formula; symmetry; system; functional; remark; result
lacunar spinel GaNb4Se8; -; -; ML-DFT (r2SCAN); -; predicted Eg 0.00 eV
monolayer WSSe (Se side down)/Mo(110); -; -; ML-r2SCAN+rVV10; -; unrelaxed W_sep 1.35 J m-2
C12H6N2S3; P-1, no. 2; -; ML-GW (G0W0@r2SCAN); -; predicted Eg 2.65 eV
Mo19Si5C16; P-4m2; -; ML-DFT (r2SCAN); -; bulk elastic modulus 309 GPa
Y3Zn7CuBi2(111); P4/mbm, no. 127; -; ML-DFT (r2SCAN); -; E_vac − EF 3.77 eV
Ca0.5Pb0.5TiO3/CaGeO3 on SrSn0.5Ti0.5O3(001); -; -; an ML model of a dielectric-dependent hybrid + SOC; this method failed a lab check; ΔEv (Ca0.5Pb0.5TiO3 relative to CaGeO3) 1.44 eV
SbAsSe3S; P-1, no. 2; Se_i defect; ML-hybrid DFT (HSE06); further charges may be stable; (0/+) thermodynamic transition level above the valence band edge 0.48 eV
amorphous Si35As6Se59; -; -; ML-DFT (r2SCAN); a learned potential made the glass; static dielectric constant ε0 6.47
Sc2CuSn6; Cmmm, no. 65; -; ML-DFT (r2SCAN); -; formation energy from the elements -0.29 eV/atom
Nb3Mo4Cr(112); P4/mmm, no. 123; -; ML-DFT (r2SCAN); -; E_vac − EF 4.38 eV
Pnma CaTiO3(010) on Fd-3m Si(110); -; -; ML-r2SCAN+rVV10 with HSE06 band edges; -; ΔEv (CaTiO3 relative to Si) -3.05 eV
Mg8PtSi2O14; C2/m, no. 12; -; ML-DFT (r2SCAN); -; shear modulus 93 GPa
Os3Ru on amorphous ZrO2; -; -; ML-DFT (r2SCAN); a learned potential made the glass; rigid work of separation 2.27 J m-2
Cu2O(111) [Pn-3m] on a Bi2Te3(0001) [R-3m] substrate; -; -; ML-r2SCAN+rVV10 with HSE06 band edges; -; ΔEv (Cu2O relative to Bi2Te3) 0.17 eV
FeTh2O5; C2/c, no. 15; -; ML-DFT (r2SCAN); without LO-TO splitting; highest Γ-point phonon frequency 634 cm^-1
Ag2BeBr4; I-42m, no. 121; -; ML-r2SCAN+rVV10; -; electron effective mass 0.33 mₑ
Sr3Ca2In10Pt10; C2/m, no. 12; -; ML-DFT-PBEsol; -; bulk elastic modulus 92 GPa
GaBiO3; P3121; neutral O vacancy, O-rich; ML-hybrid DFT (HSE06); -; E_f 3.94 eV
monolayer TiS3/Bi(0001); -; -; ML-r2SCAN+rVV10 with HSE06 band edges; this method failed a lab check; ΦBn 0.24 eV
AlAsSe4; C2/c, no. 15; -; ML-r2SCAN and r2SCAN+rVV10; -; static relative permittivity 7.3
HfWC2; I41/amd; (112) surface; an ML model of the study of adsorption in HSE06+D4 (starting from r2SCAN's structures); -; H* adsorption energy ΔE_ads (hybrid DFT, HSE06+D4) -0.52 eV
Ta2ScPd9; P4/mmm; Sc and Ta on each other's sites, charge: 0; ML-DFT (r2SCAN); -; E_f (close antisite pair) -0.21 eV
LTON (LaTiO2N); P1, no. 1; temperature: 300; ML-DFT (r2SCAN); -; directionally averaged lattice thermal conductivity κl at 300 K for a monoisotopic composition (Peierls–Boltzmann equation, r2SCAN) 3.8 W m⁻¹ K⁻¹
a-HfSiO4/Sc3Ni interface; -; -; ML-DFT (r2SCAN); a learned potential made the glass; rigid work of separation 3.24 J m-2
monolayer BiOCl/Y(10-10); -; -; ML-r2SCAN+rVV10 with HSE06 band edges; this method failed a lab check; ΦBn 0.42 eV
junction between InP and Cd0.375Mg0.625S0.3125Se0.6875 on InP(001); -; -; ML-HSE06 + SOC; this method failed a lab check; ΔEc (Cd0.375Mg0.625S0.3125Se0.6875 relative to InP) 0.34 eV
YAl3Ge6; Cmmm, no. 65; -; ML-DFT (r2SCAN); -; bulk elastic modulus 73 GPa
amorphous Si81Na19 oxynitride with 28% N; -; -; ML-DFT (r2SCAN); a learned potential made the glass; static dielectric constant ε0 5.91
Li2NdNb2TaO10; I4/m, no. 87; -; ML-hybrid DFT (HSE06); 4f levels left out; predicted Eg 4.38 eV
N solute in Cu at 400 K; -; -; ML-DFT (r2SCAN); -; free energy of solute segregation to grain boundaries -0.68 eV
FrCsCa2F6; C2; -; ML-hybrid DFT (HSE06); -; electronic part of the relative permittivity (εel) 2.17
amorphous Dy0.8Nb0.2O1.7 on GaN; -; -; ML-r2SCAN with hybrid band edges; "a learned potential made the glass; this method failed a lab check; 4f levels left out"; ΔEc (Dy0.8Nb0.2O1.7 relative to GaN) 1.29 eV